Machine-learning estimates for real and hypothetical materials (not simulated directly).

| crystal | symmetry | case | theory | result |
|---|---|---|---|---|
| LuGa4BiO9 | Pbam | - | ML-DFT-r2SCAN | mean lattice thermal conductivity with one isotope of each element at 300 K by the Boltzmann equation in r2SCAN 3.20 W/(m K) |
| Eu6Y3SbSeO18 | P-1 | temperature: 300 | ML-r2SCAN+rVV10 | mean lattice thermal conductivity with one isotope of each element at 300 K by the Boltzmann equation in r2SCAN 3.09 W/(m K) |
| cesium copper palladium fluoride CsCuPdF5 | Imma | at 300 kelvin | ML-r2SCAN+U | isotopically pure lattice thermal conductivity 1.04 W/(m K) |
| HgZnSe2 | Ibam | - | ML-r2SCAN+rVV10 | mean lattice thermal conductivity with one isotope of each element at 300 K by the Boltzmann equation in r2SCAN 0.97 W/(m K) |
| AlIr(OH)6 | P21 | - | ML-DFT-r2SCAN | mean lattice thermal conductivity with one isotope of each element at 300 K by the Boltzmann equation in r2SCAN 11.8 W/(m K) |
| scandium magnesium oxide Sc2Mg3O8 | C2/m | at 300 kelvin | ML-r2SCAN+U | isotopically pure lattice thermal conductivity 12.0 W/(m K) |
| Cs3Rb21In8As16 | I222 | temperature: 300 | ML-DFT-r2SCAN | mean lattice thermal conductivity with one isotope of each element at 300 K by the Boltzmann equation in r2SCAN 0.286 W/(m K) |
| Mg3Zn3Cd18SnTe9S16 | C2/m | - | ML-r2SCAN+rVV10 | mean lattice thermal conductivity with one isotope of each element at 300 K by the Boltzmann equation in r2SCAN 1.16 W/(m K) |
| Nb2Co2InBi | I-42d | at 300 K | ML-DFT-r2SCAN | isotopically pure lattice thermal conductivity 12.6 W/(m K) |
| yttrium aluminum telluride YAlTe3 | Cmc21 | at 300 kelvin | ML-r2SCAN+rVV10 | isotopically pure lattice thermal conductivity 3.06 W/(m K) |
| CoAl3O6 | R3 | at 300 K | ML-r2SCAN+U | isotopically pure lattice thermal conductivity 35 W/(m K) |
| chromium(IV) oxide | C2/m | - | ML-DFT-r2SCAN | mean lattice thermal conductivity with one isotope of each element at 300 K by the Boltzmann equation in r2SCAN 35 W/(m K) |
| Sr2InNbO6 | P21/c | - | ML-DFT-r2SCAN | mean lattice thermal conductivity with one isotope of each element at 300 K by the Boltzmann equation in r2SCAN 3.7 W/(m K) |
| CaBeCd3Se2S3 | P42mc | at 300 K | ML-DFT-r2SCAN | isotopically pure lattice thermal conductivity 2.55 W/(m K) |
| silver aluminum antimonide AgAlSb2 | I-42d | at 300 kelvin | ML-r2SCAN+rVV10 | isotopically pure lattice thermal conductivity 2.08 W/(m K) |
| Ca3Si8P14 | P21/c | temperature: 300 | ML-r2SCAN+rVV10 | mean lattice thermal conductivity with one isotope of each element at 300 K by the Boltzmann equation in r2SCAN 2.93 W/(m K) |
| GdBi3O4Cl4 | Pmm2 | at 300 kelvin | ML-DFT-r2SCAN | isotopically pure lattice thermal conductivity 3.17 W/(m K) |
| Ta2FeCoSiSb | Pmn21 | at 300 kelvin | ML-r2SCAN+rVV10 | isotopically pure lattice thermal conductivity 21.0 W/(m K) |
| Mg3Ga2Se2S4 | P32 | at 300 kelvin | ML-r2SCAN+rVV10 | isotopically pure lattice thermal conductivity 5.4 W/(m K) |
| magnesium mercury cadmium selenide Mg2HgCdSe4 | Pmn21 | temperature: 300 | ML-DFT-r2SCAN | mean lattice thermal conductivity with one isotope of each element at 300 K by the Boltzmann equation in r2SCAN 1.77 W/(m K) |
| Cd4SeTe3 | Pmn21 | at 300 kelvin | ML-r2SCAN+rVV10 | isotopically pure lattice thermal conductivity 3.01 W/(m K) |
| barium calcium gallium oxide BaCaGa4O8 | Imm2 | - | ML-DFT-r2SCAN | mean lattice thermal conductivity with one isotope of each element at 300 K by the Boltzmann equation in r2SCAN 2.71 W/(m K) |
| Hf3Ti3Zn6Si6N20 | P2/m | at 300 kelvin | ML-DFT-r2SCAN | isotopically pure lattice thermal conductivity 12.0 W/(m K) |
| CaMn(PO4)F2 | P21/c | at 300 kelvin | ML-r2SCAN+U | isotopically pure lattice thermal conductivity 2.01 W/(m K) |